formula & space group & method & predicted energy band gap [eV] \\
\hline
Na23N8H & P3m1 & ML-hybrid DFT (HSE06) & 0.26 \\